ML-r2SCAN predicts that Nb₂SiS₃ (Imm2) has a mass-specific isochoric heat capacity at 298 K of 0.415 J/g·K. ML-r2SCAN gives Ba6HoY(BO3)6 (R-3) a mass-specific isochoric heat capacity at 298 K of 0.391 J/g·K.